This document contains no calculations or measurements, only machine-learned estimates of what each named method would give. Some random noise has been added.

Based on ML-estimated HSE06, the neutral-state binding energy for an empty O lattice site with an extra vanadium atom between lattice sites as its nearest neighbour in ZrO2 is estimated at 1.15 eV.
For a system consisting of an extra O atom between lattice sites and the B interstitial in adjacent positions in the wurtzite GaN lattice (remark: all defects neutral), the ML-estimated HSE06 pairwise binding energy is about 4.1 eV.
Note on a pair of adjacent defects in InGaZnO4 (P2/m) comprising one S atom in place of a host O atom and one B atom in an interstitial position: pair binding energy (energy of the isolated neutral defects minus that of the neutral pair) with ML-estimated HSE06 is 0.15 eV.
With ML-estimated HSE06, the defect-defect binding energy for the first-neighbour pair formed by interstitial S and the In_Sr substitutional defect in SrTiO3 (I4/mcm) (remark: all defects neutral) is 3.9 eV.
If you need the neutral complex binding energy for the H interstitial and one Pt atom in an interstitial position in adjacent positions in the cubic BN lattice, ML-estimated HSE06 gives about 3.3 eV.
We consider a pair of adjacent defects in hexagonal La2O3 comprising H at a site normally held by O and the Pd_i defect, for which the ML-estimated HSE06 complex binding energy (sum of the two neutral formation energies minus that of the neutral pair) is about 4.1 eV.
The ML-estimated HSE06 number for the defect-defect binding energy of the nearest-neighbour pair of the Hf_i defect and interstitial Ni in bulk 2H-WSe2 (remark: all defects neutral) is 0.99 eV.
The ML-estimated HSE06 result for the neutral binding energy (referenced to the two isolated neutral defects, positive if pairing is favoured) of the first-neighbour pair formed by the V_O defect and interstitial Ru in monoclinic ZrO2 is about 2.1 eV.
Checked the ML-estimated HSE06 defect-pair binding energy for C on the O sublattice directly beside one Zn atom in an interstitial position in α-Al2O3 (remark: all defects neutral) and got 5.94 eV.
Based on ML-estimated HSE06, the binding energy (energy released when two neutral defects form a neutral pair) for the Li-on-Ti substitution paired with an empty O lattice site at nearest-neighbour distance in SrTiO3 (I4/mcm) is estimated at 5.0 eV.
